Machine-learning estimates (not first-principles results)

With ML-r2SCAN, we obtain for melt-quenched amorphous Ni-Mo-P (12 at.% Mo and 11 at.% P, balance Ni) (remark: a learned potential made the glass) an energy of formation of -0.1 eV per atom. With ML-r²SCAN+rVV10, we obtain for glassy Si27.2Zr7.8La6.2O17.6N41.1 (remark: a learned potential made the glass) an energy of formation of -1.9 eV per atom. Calculations on glassy Se-Ga-Y-Ge (31 at.% Ga, 18 at.% Y and 6 at.% Ge, balance Se) with ML-r²SCAN+rVV10 (remark: a learned potential made the glass) yield an energy of formation of -0.9 eV per atom. With ML-r²SCAN+rVV10, we obtain for glassy S-Si-Se-Te (19 at.% Si, 12 at.% Se and 11 at.% Te, balance S) (remark: a learned potential made the glass) an energy of formation of -0.3 eV per atom. With ML-r²SCAN+rVV10, we obtain for glassy Si-La-Mg-B-O (cation ratio Si:La:Mg:B = 49:24:22:5) (remark: a learned potential made the glass) an energy of formation of -3.2 eV per atom. Calculations on amorphous Ge25Se61Te14 with ML-r²SCAN+rVV10 (remark: a learned potential made the glass) yield an energy of formation of -0.1 eV per atom. With ML-r²SCAN+rVV10, we obtain for glassy Ta-Al-Zn-O (cation ratio Ta:Al:Zn = 74:16:10) (remark: a learned potential made the glass) an energy of formation of -3.0 eV per atom. Calculations on amorphous Na59Hf23Si11Y7 oxide with ML-r²SCAN+rVV10 (remark: a learned potential made the glass) yield an energy of formation of -2.9 eV per atom. Calculations on amorphous Hf55Lu45 oxynitride with 45% N with ML-r²SCAN+rVV10 (remark: a learned potential made the glass) yield an energy of formation of -2.8 eV per atom. Calculations on glassy Ti-La-Al-Ba-O (cation ratio Ti:La:Al:Ba = 50:25:20:5) with ML-r²SCAN+rVV10 (remark: a learned potential made the glass) yield an energy of formation of -3.5 eV per atom. With ML-r2SCAN, we obtain for amorphous Co62B21Zr7Mo10 (remark: a learned potential made the glass) an energy of formation of 0.0 eV per atom. With ML-r²SCAN+rVV10, we obtain for amorphous Si85Cu15 oxide (remark: a learned potential made the glass) an energy of formation of -2.8 eV per atom. Calculations on amorphous Fe58B23Co15C4 with ML-r2SCAN (remark: a learned potential made the glass) yield an energy of formation of 0.0 eV per atom. With ML-r²SCAN+rVV10, we obtain for glassy Se-Sb-Ta-Ge (28 at.% Sb, 13 at.% Ta and 10 at.% Ge, balance Se) (remark: a learned potential made the glass) an energy of formation of -0.3 eV per atom. With ML-r²SCAN+rVV10, we obtain for amorphous Ta65Ti28Hf7 oxide (remark: a learned potential made the glass) an energy of formation of -3.1 eV per atom. With ML-r²SCAN+rVV10, we obtain for glassy (Si0.47Zr0.37Hf0.16)O2 (remark: a learned potential made the glass) an energy of formation of -3.3 eV per atom. Calculations on amorphous In65Sn27As8 oxide with ML-r²SCAN+rVV10 (remark: a learned potential made the glass) yield an energy of formation of -1.8 eV per atom. With ML-r²SCAN+rVV10, we obtain for glassy Se-Si-Sn (26 at.% Si and 23 at.% Sn, balance Se) (remark: a learned potential made the glass) an energy of formation of -0.3 eV per atom. With ML-r²SCAN+rVV10, we obtain for amorphous Mo41B38Si21 oxynitride with 5% N (remark: a learned potential made the glass) an energy of formation of -2.4 eV per atom. Calculations on amorphous La34Zr29Si24Bi13 oxide with ML-r²SCAN+rVV10 (remark: a learned potential made the glass) yield an energy of formation of -3.3 eV per atom. Calculations on glassy Ti-Nb-N (30 at.% Nb and 19 at.% N, balance Ti) with ML-r2SCAN (remark: a learned potential made the glass) yield an energy of formation of -0.5 eV per atom. With ML-r²SCAN+rVV10, we obtain for glassy Zr-Y-Si-O (cation ratio Zr:Y:Si = 65:23:12) (remark: a learned potential made the glass) an energy of formation of -3.6 eV per atom. Calculations on amorphous Fe68B14Cu9Ni9 with ML-r2SCAN (remark: a learned potential made the glass) yield an energy of formation of 0.1 eV per atom. With ML-r²SCAN+rVV10, we obtain for glassy Sn-Pb-Ti-Ge-O (cation ratio Sn:Pb:Ti:Ge = 49:35:9:7) (remark: a learned potential made the glass) an energy of formation of -1.8 eV per atom. With ML-r²SCAN+rVV10, we obtain for glassy B-Zr-H (20 at.% Zr and 12 at.% H, balance B, 2.226 g/cm3) (remark: a learned potential made the glass) an energy of formation of -0.3 eV per atom. Calculations on glassy Al-Hf-Zr-O (cation ratio Al:Hf:Zr = 76:17:7) with ML-r²SCAN+rVV10 (remark: a learned potential made the glass) yield an energy of formation of -3.4 eV per atom. Calculations on glassy Ta-Al-O (cation ratio Ta:Al = 74:26) with ML-r²SCAN+rVV10 (remark: a learned potential made the glass) yield an energy of formation of -3.1 eV per atom. With ML-r²SCAN+rVV10, we obtain for glassy B-Hf-O (cation ratio B:Hf = 78:22) (remark: a learned potential made the glass) an energy of formation of -2.8 eV per atom. Calculations on amorphous In62Si22Sn16 oxide with ML-r²SCAN+rVV10 (remark: a learned potential made the glass) yield an energy of formation of -2.1 eV per atom. Calculations on amorphous Zr86Ge14 oxide with ML-r²SCAN+rVV10 (remark: a learned potential made the glass) yield an energy of formation of -3.4 eV per atom. Calculations on glassy ITZO (Sn:In:Zn = 45:43:12) with ML-r²SCAN+rVV10 (remark: a learned potential made the glass) yield an energy of formation of -1.7 eV per atom. With ML-r2SCAN, we obtain for melt-quenched amorphous Co-B-Cr-Mg (20 at.% B, 16 at.% Cr and 15 at.% Mg, balance Co) (remark: a learned potential made the glass) an energy of formation of 0.1 eV per atom.